All values below are estimates from a machine-learned model of what the named method would give, not calculations or measurements. Some random noise has been added.

Here the pair binding energy (neutral charge states, negative if unbound) for a pair of adjacent defects in SiGe, ordered as zinc blende (the real alloy is random) comprising O at a site normally held by Ge and Pd at a site normally held by Ge is given by ML-predicted HSE06 as 0.79 eV.
Our ML-predicted HSE06 estimate of the binding energy (separated minus paired, all defects neutral) for the Nb_i defect as a nearest neighbour of N occupying one Ge site in SiGe is about 1.51 eV.
The ML-predicted HSE06 functional places the total complex binding energy (summed formation energies of the neutral constituents minus that of the neutral cluster) for the vacancy-centred SeInV cluster in Ge at 3.28 eV.
For SiGe (F-43m) containing the N_i defect and substitutional Mg on the Ge site as nearest neighbours, ML-predicted HSE06 gives the defect binding energy (pair and separate parts all uncharged, positive means bound) as 2.84 eV.
The ML-predicted HSE06 functional places the pair dissociation energy (energy needed to split the neutral pair into isolated neutral defects) for the first-neighbour pair formed by Fe at an interstitial site and the Ta interstitial in SiGe, ordered as zinc blende (the real alloy is random) at about 1.3 eV.
